| Compound | Symmetry | Functional | Remark | Predicted band-gap energy [eV] |
|---|---|---|---|---|
| RbMn2Cl5 | Cmcm | ML-HSE06 | - | 5.1 |
| monoclinic Cd₃BeTe₄P₂S₅ | Cm | ML-HSE06 | - | 1.3 |
| rhombohedral Al₈PtLi₇O₁₆ | R-3m | ML-HSE06 | - | 1.2 |
| Zr4AsN3 | P63/mmc | ML-HSE06 | - | 0.0 |
| monoclinic Zn₂Hg₂Te₃S | C2 | ML-HSE06 | - | 1.1 |
| RbAuS2 | R-3m | ML-GW (G0W0@r2SCAN) | - | 2.5 |
| monoclinic MgY₂O₄ | C2 | ML-HSE06 | - | 5.4 |
| rhombohedral GaSm₃O₆ | R-3 | ML-HSE06 | 4f levels left out | 5.6 |
| triclinic Pd₁₀SnCu₁₁ | P1 | ML-HSE06 | - | 0.0 |
| trigonal VAsWO₆ | P312 | ML-HSE06 | - | 1.4 |
| cubic ThPbO₄ | Fd-3m | ML-HSE06 | - | 2.5 |
| trigonal Na₂RbCs₃As₂ | P3m1 | ML-HSE06 | - | 0.7 |
| triclinic RhIr₃Ca₂K₉F₁₈ | P1 | ML-HSE06 | - | 1.9 |
| SrFe4Te4S | P213 | ML-HSE06 | - | 1.6 |
| monoclinic MnZn₃O₅ | C2/m | ML-HSE06 | - | 2.6 |
| CdGaON | Pca21 | ML-HSE06 | - | 1.6 |
| monoclinic BeTlKF₆ | P2₁/m | ML-HSE06 | - | 5.2 |
| trigonal Ag₂Cu₆KFr₃As₄Se₁₆ | P3₁21 | ML-HSE06 | - | 1.4 |
| Cs2CaMoP3O11 | P-1 | ML-HSE06 | - | 4.1 |
| monoclinic barium nickel fluoride | P2₁/c | ML-HSE06 | - | 6.4 |
| BiGa2AlS6 | C2/c | ML-evGW0 | - | 3.0 |
| monoclinic NaKSi₂C₃ | C2/m | ML-HSE06 | - | 1.8 |
| rhombohedral MgLiRb₃Cl₆ | R-3c | ML-HSE06 | - | 6.6 |
| trigonal CdSb₂ | P-3m1 | ML-HSE06 | - | 0.0 |